Be4B deposited on 4H-SiC(0001) / ML-r2SCAN with HSE06 band edges (remark: this method failed a lab check) / Schottky barrier height for electrons 0.9 eV
GeAl2Se4 (I-4), (103) surface / ML-r2SCAN+rVV10 / surface energy 0.4 J/m2
SnInSe2 (R-3m) / ML-r2SCAN+rVV10 / formation energy -0.5 eV atom⁻¹
Ca3Al2Hf3O12 (No. 230) / ML-DFT (r2SCAN) (remark: without LO-TO splitting) / highest optical phonon frequency at Γ 827 1/cm
Mg6Pb2O (C2/m) / ML-DFT (r2SCAN) (remark: without LO-TO splitting) / highest optical phonon frequency at Γ 396 1/cm
Zr4Pt2O (Fd-3m), neutral O vacancy, O-rich / ML-DFT (r2SCAN) / defect formation enthalpy ΔHf 6.2 eV
AgAlS2(110)/InPO4(011) heterojunction / ML-r2SCAN+rVV10 with HSE06 band edges / Ev(AgAlS2) - Ev(InPO4) 2.2 eV
RuAl(110) on W2B(101) (CuAl2 structure) / ML-r2SCAN+rVV10 (remark: this method failed a lab check) / work of separation 4.9 J/m2
aluminum containing dissolved ruthenium at 550 kelvin / ML-DFT (r2SCAN) / grain-boundary segregation free energy ΔG_seg -0.5 eV
SrTi(AsO4)2 (No. 15), neutral Sr vacancy, μ_Sr at the Sr-rich limit / ML-DFT (r2SCAN) / defect formation enthalpy ΔHf 12.0 eV
Sn3CuSiS7 (P-1), Si vacancy, in the growth that favours it most / ML-r2SCAN with HSE06 band edges (remark: further charges may be stable) / formation energy with the Fermi level at midgap 1.5 eV
Tl4S5(321) (No. 87) / ML-DFT (r2SCAN) / surface energy 0.2 J/m2
AlSiSe3 (No. 162), Al vacancy / ML-hybrid DFT (HSE06) (remark: further charges may be stable) / charge-state transition level (0/-1) referenced to the VBM 0.6 eV
Sr11Ag4HF25 (No. 1) / ML-DFT (r2SCAN) / electron band mass 0.7 mₑ
Ba4Sn3O10 (No. 64), V_Ba migration, ion charge: 2, path: the easiest / ML-HSE06 on a learned potential's paths / E_mig 1.5 eV
amorphous Mo98Si2 oxynitride with 22% N / ML-r2SCAN with HSE06's shift (remark: a learned potential made the glass; this method failed a lab check) / estimated optical gap E_opt from Tauc extrapolation 3.3 eV
NiSb2(101)/trigonal SiO2(01-11) contact / ML-r2SCAN+rVV10 with HSE06 band edges (remark: this method failed a lab check) / Schottky barrier height for electrons 4.0 eV
C6H6Cl2KNO3S (No. 14) / ML-r2SCAN+rVV10 / estimated band gap Eg 3.8 eV
VCoSi deposited on Si(111), with Pt segregated at the interface / ML-DFT (r2SCAN) / specific interface energy γi 0.8 J/m2
amorphous tantalum gallium niobium oxide (Ga/(Ta+Ga+Nb) = 0.27, Nb/(Ta+Ga+Nb) = 0.14) / ML-r2SCAN+rVV10 (remark: a learned potential made the glass) / Young modulus 85 GPa
amorphous zirconium aluminum scandium oxide (Zr0.83Al0.1Sc0.07O1.915) / ML-r2SCAN+rVV10 (remark: a learned potential made the glass) / ρ 5.2 g/cm^3
Ag2F(10-10)/Ge(100) contact / ML-r2SCAN+rVV10 with HSE06 band edges (remark: this method failed a lab check) / Schottky barrier height for electrons 0.8 eV
CsMg4B3N6 (No. 12) / ML-DFT (r2SCAN) / valence-band hole effective mass 2.3 mₑ
a-SiSrON (37.7 at.% Si, 3.3 at.% Sr, 19.5 at.% O and 39.5 at.% N) / ML-DFT (r2SCAN) (remark: a learned potential made the glass) / εs 8
Co2Si(001)/SrTiO3(110) / ML-r2SCAN+rVV10 (remark: this method failed a lab check) / work of separation 1.5 J/m2
Ni5(BO3)3F (No. 8), V_Ni migration, ion charge: 2, path: the easiest / ML-HSE06 on a learned potential's paths / E_mig 1.5 eV
Ag3TaS4 (No. 31) / ML-DFT (r2SCAN) / electron band mass 1.2 mₑ
FeGa4Al(101) (No. 140) / ML-DFT (r2SCAN) / surface energy 1.0 J/m2
Ra2ZrTaO6(0001) (No. 194) / ML-DFT (r2SCAN) / surface energy 1.1 J/m2
KSr2Zr2TiSnSe9 (No. 1) / ML-DFT (r2SCAN) / electron band mass 1.5 mₑ
calcium chloride iodide (CaICl) (No. 108), at 300 kelvin / ML-r2SCAN+rVV10 / isotopically pure κph 1.0 W/(m K)
PbSn0.5Zr0.5O3/KNbO3 heterojunction, strained to SrSn0.75Ti0.25O3 (001) / an ML model of a dielectric-dependent hybrid with spin–orbit coupling (remark: this method failed a lab check) / Ev(PbZr0.5Sn0.5O3) - Ev(KNbO3) 0.6 eV